Machine-learning estimates, not calculations

According to ML-predicted HSE06, the 1NN complex of W substituting for Hf with the Ni interstitial in monoclinic HfO2 (remark: shallow levels aren't counted) has a position of the -1/-2 level above the VBM of 5.17 eV.